At the ML-r2SCAN on a learned potential's paths level, vacancy-mediated oxygen self-diffusion in HfO₂ [P4₂/mnm] (path: the easiest) shows an activation energy for migration of 1.20 eV.
According to ML-r2SCAN on a learned potential's paths, Fe migration by the vacancy mechanism in TaFe2 [Fd-3m] (path: the easiest) has an activation energy for migration of 1.22 eV.
At the ML-HSE06 on a learned potential's paths level, vacancy-mediated oxygen self-diffusion in Li₂Cr₂O₇ [P1̄] (ion charge: -2, path: the easiest) shows an activation energy for migration of 0.58 eV.
According to ML-HSE06 on a learned potential's paths, Sn migration by the vacancy mechanism in ClSn3Au4 [Pm-3m] (charge: 2, path: the easiest) has an activation energy for migration of 0.58 eV.
At the ML-r2SCAN on a learned potential's paths level, vacancy-mediated silver self-diffusion in AlSr₂Ag₄ [Immm] (path: the easiest) shows an activation energy for migration of 0.51 eV.
At the ML-r2SCAN on a learned potential's paths level, Sn migration by the interstitial mechanism in Sn3Ga2O6 [I4/mmm] (charge: 2, path: the easiest) shows an activation energy for migration of 0.58 eV.
At the ML-r2SCAN+rVV10 on a learned potential's paths level, interstitial beryllium diffusion in BeS [P6₃mc] (ion charge: 2, path: the easiest) shows an activation energy for migration of 0.59 eV.
At the ML-r2SCAN on a learned potential's paths level, Br migration by the interstitial mechanism in Sn(OH)Br [P-421c] (charge: 2, path: the easiest) shows an activation energy for migration of 0.25 eV.
At the ML-HSE06 on a learned potential's paths level, Mg migration by the interstitial mechanism in MgO [F-43m] (charge: 2, path: the easiest) shows an activation energy for migration of 1.42 eV.
According to ML-r2SCAN on a learned potential's paths, interstitial aluminum diffusion in YMgAl [P6̄2m] (path: the easiest) has an activation energy for migration of 0.69 eV.
At the ML-r2SCAN on a learned potential's paths level, interstitial oxygen diffusion in Ge₂O [P3̄m1] (path: the easiest) shows an activation energy for migration of 0.70 eV.
According to ML-r2SCAN on a learned potential's paths, interstitial germanium diffusion in Mn₄Ge [C2/m] (path: the easiest) has an activation energy for migration of 0.56 eV.
At the ML-r2SCAN on a learned potential's paths level, vacancy-mediated nitrogen self-diffusion in Ti₂AuN [Cmcm] (path: the easiest) shows an activation energy for migration of 2.92 eV.
At the ML-r2SCAN on a learned potential's paths level, vacancy-mediated nitrogen self-diffusion in ZrHfN₂ [P4/mmm] (path: the easiest) shows an activation energy for migration of 2.33 eV.
According to ML-r2SCAN on a learned potential's paths, vacancy-mediated calcium self-diffusion in Ca₈ZrTi₇O₂₄ [I4mm] (ion charge: 2, path: the easiest) has an activation energy for migration of 2.53 eV.
At the ML-HSE06 on a learned potential's paths level, vacancy-mediated silver self-diffusion in NaAgCdBr₄ [Imma] (ion charge: 1, path: the easiest) shows an activation energy for migration of 0.36 eV.